Estimated by a model fitted to DFT

| Compound | Symmetry | Case | Functional | Remark | Result |
|---|---|---|---|---|---|
| BN | F-43m | O on N's site next to Y on B's site | ML-estimated HSE06 | shallow levels aren't counted | +1/0 level relative to the VBM 4.81 eV |
| θ-Al2O3 | C2/m | Li_i interstitial beside Nb in place of one Al atom | ML-predicted HSE06 | - | binding energy of the pair in charge state -1 1.31 eV |
| hexagonal La2O3 | P-3m1 | interstitial lanthanum beside an extra, interstitial potassium atom | estimated HSE06 | - | binding energy (positive if they attract) (K_i(+1) + La_i(+3) → K_i–La_i(+4)) -0.21 eV |
| 4H-SiC | - | interstitial vanadium atom neighboring a missing C atom | ML-predicted HSE | - | complex binding energy for (v_C–vanadium_i)^1- from v_C^1- + vanadium_i^0 (positive = bound) 4.09 eV |